Calculated results with some random noise added

Formula, Symmetry, Case, Functional, Remark, Result
monoclinic hafnia, -, Ca–S complex (CaHf–SO), approximate HSE, the host may rearrange around Ca_Hf(0), "pairing energy (neutral defects, isolated defects minus complex) 3.1 eV"
β-silicon carbide, -, vacancy–vacancy complex (VC–VSi), approximate HSE, v_Si can rearrange into a lower defect, "pairing energy ((V_{C}–V_{Si})⁺ from V_{C}²⁺ + V_{Si}⁻, isolated defects minus complex) 2.87 eV"
alpha-Al2O3, R-3c, F on O's site next to F on O's site, approximate HSE, -, (2+/0) thermodynamic transition level below the conduction band edge 1.43 eV
monoclinic gallium(III) oxide, -, C–Zn complex (CO–ZnGa), approximate HSE, -, "pairing energy ((C_{O}–Zn_{Ga})⁻ from C_{O}⁰ + Zn_{Ga}⁻, isolated defects minus complex) -0.48 eV"
α-gallium nitride, -, C–C complex (CGa–CGa), approximate HSE, -, (2+/+) thermodynamic transition level above the valence band edge 2.39 eV